Machine-learning estimates, not calculations

* α-Al2O3 [R-3c], first-neighbour pair formed by P at a site normally held by O and Zr on the Al sublattice: ML-HSE06 energy lowering upon pairing, P_O(0) + Zr_Al(+1) → P_O–Zr_Al(+1) 0.37 eV
* rutile TiO2, F on the O sublattice and one Si atom in place of a host Ti atom on neighbouring sites: estimated HSE06 binding energy in the neutral charge state 0 eV